Estimated by a model fitted to DFT

According to estimated r²SCAN+rVV10, P-43m Cu3TaS4(110) on R-3 ZnPtF6(01-12) has an interface separation energy of 0.65 J m-2.